Machine-learning estimates, not calculations

At the ML-predicted HSE06 hybrid DFT level, Fe_Hf–W_Hf in monoclinic HfO2 [P2_1/c] (remark: shallow levels aren't counted) shows an Ec − ε(+2/+1) of 5.01 eV. According to estimated HSE06 hybrid DFT, Ca on Si's site next to interstitial F in alpha-quartz SiO2 [P3221] (remark: shallow levels aren't counted) has an Ec − ε(+2/+1) of 7.51 eV. According to estimated HSE06 hybrid DFT, Al_Sn–Na_Sn in tetragonal rutile SnO2 (remark: shallow levels aren't counted) has an Ec − ε(+1/0) of 2.4 eV. At the ML-HSE06 hybrid DFT level, Na_In–Ni_i in zinc-blende InP [F-43m] (remark: shallow levels aren't counted) shows an Ec − ε(0/-1) of 0.4 eV. According to ML-predicted HSE06 hybrid DFT, Sc on Zr's site next to interstitial Zr in HfZrO4 [Pc] (an ordered alloy) (remark: shallow levels aren't counted) has an Ec − ε(0/-1) of 0.96 eV. At the surrogate HSE06 hybrid DFT level, a Si substitutional on As complexed with a Zn substitutional on B in c-boron arsenide (remark: shallow levels aren't counted) shows an Ec − ε(0/-2) of 0.89 eV. According to ML-HSE06 hybrid DFT, Si_C–F_i in cubic diamond (C) (remark: shallow levels aren't counted) has an Ec − ε(0/-1) of 4.53 eV. According to ML-HSE06 hybrid DFT, Ni_Sc–Cl_i in cubic Sc2O3 [Ia-3] (remark: shallow levels aren't counted) has an Ec − ε(+2/+1) of 5.02 eV. At the ML-estimated HSE06 hybrid DFT level, Be_La–Ca_Al in rhombohedral perovskite LaAlO3 (remark: shallow levels aren't counted) shows an Ec − ε(+1/0) of 4.7 eV. At the ML-HSE06 hybrid DFT level, C_B–Cr_i in zinc-blende BN (remark: shallow levels aren't counted) shows an Ec − ε(+1/0) of 1.84 eV. At the ML-estimated HSE06 hybrid DFT level, Ga_Zr–Se_O in m-ZrO2 (remark: shallow levels aren't counted) shows an Ec − ε(+5/+3) of 4.63 eV. At the ML-estimated HSE06 hybrid DFT level, Mn_Al–C_i in wurtzite AlN (remark: shallow levels aren't counted) shows an Ec − ε(-1/-2) of 1.48 eV. According to ML-estimated HSE06 hybrid DFT, Nb_Ga–O_N in wurtzite GaN [P6_3mc] (remark: shallow levels aren't counted) has an Ec − ε(+2/+1) of 1.26 eV. According to ML-estimated HSE06 hybrid DFT, Pt_Ge–S_Ge in Ge-I (remark: shallow levels aren't counted) has an Ec − ε(0/-1) of 0.04 eV. According to ML-HSE06 hybrid DFT, Pd_Si–Co_i in diamond cubic Si [Fd-3m] (remark: shallow levels aren't counted) has an Ec − ε(0/-1) of 0.25 eV. At the ML-HSE06 hybrid DFT level, K_In–Cu_i in bixbyite In2O3 [Ia-3] (remark: shallow levels aren't counted) shows an Ec − ε(0/-1) of 0.38 eV. According to ML-predicted HSE06 hybrid DFT, Nb_Ce–Re_Ce in ceria (CeO2) (remark: shallow levels aren't counted) has an Ec − ε(+3/+2) of 0.93 eV. At the ML-estimated HSE06 hybrid DFT level, interstitial H next to interstitial O in zinc-blende GaP [F-43m] (remark: shallow levels aren't counted) shows an Ec − ε(+1/-1) of 0.84 eV. At the ML-HSE06 hybrid DFT level, Li_Ga–P_Zn in indium gallium zinc oxide (InGaZnO4) [P2/m] (ordered mixed crystal) (remark: shallow levels aren't counted) shows an Ec − ε(+1/-1) of 0.04 eV.